Values estimated by a neural network for known or invented materials (not calculations).

Calculations on Hf solute in Cu at 400 K with ML-DFT (r2SCAN) yield a segregation free energy at grain boundaries (ΔF_seg) of -0.88 eV.
Calculations on Ga solute in Pt at 850 K with ML-DFT (r2SCAN) yield a segregation free energy at grain boundaries (ΔF_seg) of -0.09 eV.
With ML-DFT (r2SCAN), we obtain for Te solute in Ti at 450 K a segregation free energy at grain boundaries (ΔF_seg) of -0.47 eV.
Calculations on Hf solute in Al at 900 K with ML-DFT (r2SCAN) yield a segregation free energy at grain boundaries (ΔF_seg) of -0.32 eV.
Calculations on H in Pd at 600 K with ML-DFT (r2SCAN) yield a segregation free energy at grain boundaries (ΔF_seg) of -0.12 eV.
With ML-DFT (r2SCAN), we obtain for Ga solute in Cu at 400 K a segregation free energy at grain boundaries (ΔF_seg) of -0.23 eV.
With ML-DFT (r2SCAN), we obtain for Ti solute in Cu at 450 K a segregation free energy at grain boundaries (ΔF_seg) of -0.46 eV.
With ML-DFT (r2SCAN), we obtain for Sc solute in Cu at 450 K a segregation free energy at grain boundaries (ΔF_seg) of -0.86 eV.
Calculations on Bi solute in Cu at 900 K with ML-DFT (r2SCAN) yield a segregation free energy at grain boundaries (ΔF_seg) of -1.00 eV.
Calculations on Mo solute in Rh at 700 K with ML-DFT (r2SCAN) yield a segregation free energy at grain boundaries (ΔF_seg) of -0.16 eV.
With ML-DFT (r2SCAN), we obtain for Nb-doped hcp-Co at 800 K a segregation free energy at grain boundaries (ΔF_seg) of -0.48 eV.
With ML-DFT (r2SCAN), we obtain for Sr solute in Co at 700 K a segregation free energy at grain boundaries (ΔF_seg) of -1.99 eV.
Calculations on Br solute in Cu at 700 K with ML-DFT (r2SCAN) yield a segregation free energy at grain boundaries (ΔF_seg) of -1.12 eV.
With ML-DFT (r2SCAN), we obtain for Au solute in Al at 500 K a segregation free energy at grain boundaries (ΔF_seg) of -0.45 eV.
With ML-DFT (r2SCAN), we obtain for Rh solute in Pt at 550 K a segregation free energy at grain boundaries (ΔF_seg) of 0.07 eV.
Calculations on Mn solute in Rh at 850 K with ML-DFT (r2SCAN) yield a segregation free energy at grain boundaries (ΔF_seg) of -0.12 eV.
With ML-DFT (r2SCAN), we obtain for Sr solute in Mo at 900 K a segregation free energy at grain boundaries (ΔF_seg) of -2.20 eV.
Calculations on Bi solute in Pt at 400 K with ML-DFT (r2SCAN) yield a segregation free energy at grain boundaries (ΔF_seg) of -0.76 eV.
Calculations on P in hcp Co at 900 K with ML-DFT (r2SCAN) yield a segregation free energy at grain boundaries (ΔF_seg) of -0.75 eV.
With ML-DFT (r2SCAN), we obtain for H solute in Mo at 900 K a segregation free energy at grain boundaries (ΔF_seg) of -0.79 eV.
With ML-DFT (r2SCAN), we obtain for N solute in Rh at 600 K a segregation free energy at grain boundaries (ΔF_seg) of -0.90 eV.
Calculations on Tc-doped hcp-Co at 600 K with ML-DFT (r2SCAN) yield a segregation free energy at grain boundaries (ΔF_seg) of -0.22 eV.
With ML-DFT (r2SCAN), we obtain for Be solute in W at 400 K a segregation free energy at grain boundaries (ΔF_seg) of -1.83 eV.
Calculations on Zr solute in Mo at 700 K with ML-DFT (r2SCAN) yield a segregation free energy at grain boundaries (ΔF_seg) of -0.61 eV.